Estimates, from a fitted model

Likewise, AlCrSbO6 (space group P42nm) possesses an ML-estimated highest phonon frequency of 838 wavenumbers.
We note that Ta0.54Cu0.09Fe0.21Al0.16 has an ML-estimated hardness of 8 GPa.
Short answer: ML-estimated static permittivity of HNaTeO4 is 7.6.
K0.05Rb0.95Bi3Se5 has an ML-estimated band-gap energy of 0.60 eV.
Students should remember that C2/c HoTaS4 has an ML-estimated forbidden gap of 5.02 electron volts.
This thesis concerns ordered Li2Te0.5S2.5 [I4/m], which has an ML-estimated thermal conductivity k of 3.3 W m⁻¹ K⁻¹.
Does anyone have the ML-estimated average atomic volume of I4/mmm CsPt0.1Cu0.9P2 handy?
It's 26.3 Å³.
> what's the room-temperature ML-estimated average volume per atom of Na2PrF6?
13.58 Å³